Estimated by a model fitted to DFT

crystal & case & functional & association energy for Ca_Hf(-2) + P_Hf(-3) → Ca_Hf–P_Hf(-5) [eV] \\
\hline
monoclinic HfO2 & Ca on Hf's site next to P on Hf's site & estimated HSE06 & -0.79 \\